Machine-learning estimates, not calculations

{"formula": "HoHg(110) on NaCl(100)", "xc": "estimated r2SCAN+rVV10", "remark": "this method failed a lab check: work of separation", "work of separation [J/m²]": 0.41}